# Values estimated by a neural network for materials that may not exist

* YPO4 (110)/hexagonal MoTe2 (0001): ML-r2SCAN+rVV10 with HSE06 band edges valence band step from MoTe2 to YPO4 -3.80 eV
* Ir [Fm-3m], dilute Si solute: ML-r²SCAN impurity solution energy relative to its pure element -0.43 eV
* lanthanum copper palladium arsenide (LaCuPdAs2) [Pban]: ML-r²SCAN (remark: without LO-TO splitting) top zone-centre optical mode 224 cm^-1
* junction between In0.3125Ga0.6875As0.0625Sb0.9375 and AlAs1−xPx (x = 0.1875), (001) orientation, at the in-plane lattice constant of GaP: ML-HSE06+SOC (remark: this method failed a lab check) conduction band step from In0.3125Ga0.6875As0.0625Sb0.9375 to AlAs0.8125P0.1875 0.09 eV
* palladium gallium germanide (Pd4GaGe3) [Cm]: ML-r²SCAN shear modulus 43.7 GPa
* junction between In0.3125Ga0.6875As0.75Sb0.25 and AlxGa1−xAs (x = 0.5625), (001) orientation, at the in-plane lattice constant of In0.625Al0.375As: ML-HSE06+SOC (remark: this method failed a lab check) conduction band step from In0.3125Ga0.6875As0.75Sb0.25 to Al0.5625Ga0.4375As 0.60 eV
* Ca2AsI (10-14)/hexagonal MoTe2 (0001), lattice match 2: ML-r2SCAN+rVV10 with HSE06 band edges valence band step from MoTe2 to Ca2AsI 0.55 eV
* V gate electrode on a-HfSiO4: ML-r²SCAN (remark: a learned potential made the glass; this method failed a lab check) effective work function (EWF) 4.08 eV
* HfSiO4 (101)/CdTe (110): ML-r2SCAN+rVV10 with HSE06 band edges valence band step from CdTe to HfSiO4 -2.47 eV
* Mg-Ir-Sn compound Mg2IrSn2 [C2/m], (001) surface: ML-r²SCAN surface energy 0.74 J/m^2
* Y20Ga15Pd2Ru3 [Cmcm]: ML-r²SCAN shear modulus 41.1 GPa
* ruthenium diphosphide [Pnnm], P-site As (AsP), growth conditions most conducive to defect formation: ML-r2SCAN with HSE06 band edges (remark: further charges may be stable) formation energy (EF = Eg/2) 0.17 eV